Within ML-r2SCAN meta-GGA, monoclinic BiSnCuMg₈ [#8] is found to have a rigidity modulus of 19.3 GPa.